Al(100)/ZnSnAs2(110) was studied in ML-r2SCAN+rVV10 with HSE06 band edges (remark: this method failed a lab check), where its n-type Schottky barrier equals 0.08 eV.
Within ML-r2SCAN+rVV10 with HSE06 band edges, NiSi(011)/YVO4(110) (remark: this method failed a lab check) is found to have an n-type Schottky barrier of 0.35 eV.
NdTe(100)/BeTe(110) was studied in ML-r2SCAN+rVV10 with HSE06 band edges (remark: this method failed a lab check; 4f levels left out), where its n-type Schottky barrier equals 0.90 eV.
Within ML-r2SCAN+rVV10 with HSE06 band edges, Ta(110)/Ca4Al6O13(100) (remark: this method failed a lab check) is found to have an n-type Schottky barrier of 1.20 eV.
Nb2AlC(0001)/SrSnO3(010) was studied in ML-r2SCAN+rVV10 with HSE06 band edges (remark: this method failed a lab check), where its n-type Schottky barrier equals 0.01 eV.
HfTe5(010)/HfS2(0001) was studied in ML-r2SCAN+rVV10 with HSE06 band edges (remark: this method failed a lab check), where its n-type Schottky barrier equals 0.23 eV.
Fm-3m Cu(110) on Fd-3m Ag2MoO4(111) was studied in ML-r2SCAN+rVV10 with HSE06 band edges (remark: this method failed a lab check), where its n-type Schottky barrier equals 1.53 eV.
Within ML-r2SCAN+rVV10 with HSE06 band edges, TiGe2(001)/NbFeSb(110) (remark: this method failed a lab check) is found to have an n-type Schottky barrier of 0.48 eV.
Within ML-r2SCAN+rVV10 with HSE06 band edges, TiW(111) [bcc (111)]/Sr3P2O8(0001) (remark: this method failed a lab check) is found to have an n-type Schottky barrier of 2.50 eV.
Mo(100)/Li3P(0001) was studied in ML-r2SCAN+rVV10 with HSE06 band edges (remark: this method failed a lab check), where its n-type Schottky barrier equals -0.27 eV.
Within ML-r2SCAN+rVV10 with HSE06 band edges, SrMg(110)/BaPtS3(011) (Cmcm) (remark: this method failed a lab check) is found to have an n-type Schottky barrier of 0.25 eV.
Ru2Si(010)/Sr2GeSe4(100) was studied in ML-r2SCAN+rVV10 with HSE06 band edges (remark: this method failed a lab check), where its n-type Schottky barrier equals 0.74 eV.
Within ML-r2SCAN+rVV10 with HSE06 band edges, TaN(10-10) (P-6m2)/BaSnO3(100) (remark: this method failed a lab check) is found to have an n-type Schottky barrier of -0.33 eV.
Within ML-r2SCAN+rVV10 with HSE06 band edges, Nb5Si3(110)/CaO(100), lattice match 2 (remark: this method failed a lab check) is found to have an n-type Schottky barrier of 1.24 eV.
Fm-3m TiC(100) on P42/mnm SnO2(101) was studied in ML-r2SCAN+rVV10 with HSE06 band edges (remark: this method failed a lab check), where its n-type Schottky barrier equals 0.13 eV.
Within ML-r2SCAN+rVV10 with HSE06 band edges, VB(010)/GaSe(0001) (P63/mmc) (remark: this method failed a lab check) is found to have an n-type Schottky barrier of 0.74 eV.
P63/mmc Ti(10-11) on F-43m NiS(110) was studied in ML-r2SCAN+rVV10 with HSE06 band edges (remark: this method failed a lab check), where its n-type Schottky barrier equals 0.61 eV.
Within ML-r2SCAN+rVV10 with HSE06 band edges, Ni3Sn4(100)/PbSe(100) (remark: this method failed a lab check) is found to have an n-type Schottky barrier of -0.13 eV.
Pt(100)/Ca2AsI(10-14), lattice match 3 was studied in ML-r2SCAN+rVV10 with HSE06 band edges (remark: this method failed a lab check), where its n-type Schottky barrier equals 0.97 eV.
Within ML-r2SCAN+rVV10 with HSE06 band edges, PrH2(111)/Mg2Si(111) (remark: this method failed a lab check; 4f levels left out) is found to have an n-type Schottky barrier of -0.12 eV.
Within ML-r2SCAN+rVV10 with HSE06 band edges, AlB2-type YSi2(10-10)/Pd3P2S8(0001) (remark: this method failed a lab check) is found to have an n-type Schottky barrier of 0.38 eV.
Within ML-r2SCAN+rVV10 with HSE06 band edges, Ta2N(0001)/Rb2PtC2(11-20) (remark: this method failed a lab check) is found to have an n-type Schottky barrier of 0.48 eV.
CuAu(001)/ZnO(11-20), lattice match 3 was studied in ML-r2SCAN+rVV10 with HSE06 band edges (remark: this method failed a lab check), where its n-type Schottky barrier equals 0.14 eV.
Within ML-r2SCAN+rVV10 with HSE06 band edges, HoS(100)/AlInP2(001) [zincblende (100)] (remark: this method failed a lab check; 4f levels left out) is found to have an n-type Schottky barrier of 0.77 eV.
Within ML-r2SCAN+rVV10 with HSE06 band edges, Pm-3m HfRu(110) on Fd-3m Ge(110), fit 2 (remark: this method failed a lab check) is found to have an n-type Schottky barrier of 0.52 eV.
SrHg(110)/rhombohedral LaAlO3(10-14) was studied in ML-r2SCAN+rVV10 with HSE06 band edges (remark: this method failed a lab check), where its n-type Schottky barrier equals 0.91 eV.
TiTe2(0001)/Cu2CdSiS4(110) was studied in ML-r2SCAN+rVV10 with HSE06 band edges (remark: this method failed a lab check), where its n-type Schottky barrier equals 1.75 eV.
Within ML-r2SCAN+rVV10 with HSE06 band edges, Pm-3m ZrRh3(110) on P43212 Cu2S(100) (remark: this method failed a lab check) is found to have an n-type Schottky barrier of 0.63 eV.
P-3m1 Ag2F(01-11) on I-43d Sc4C3(110) was studied in ML-r2SCAN+rVV10 with HSE06 band edges (remark: this method failed a lab check), where its n-type Schottky barrier equals 1.16 eV.
Within ML-r2SCAN+rVV10 with HSE06 band edges, Fm-3m YSe(100) on Immm LiC(101) (remark: this method failed a lab check) is found to have an n-type Schottky barrier of 0.40 eV.
Within ML-r2SCAN+rVV10 with HSE06 band edges, Pt6Si5(001)/ZrOS(100) (remark: this method failed a lab check) is found to have an n-type Schottky barrier of 1.04 eV.
Within ML-r2SCAN+rVV10 with HSE06 band edges, TiAl3(001)/LaP(100) (remark: this method failed a lab check) is found to have an n-type Schottky barrier of -0.45 eV.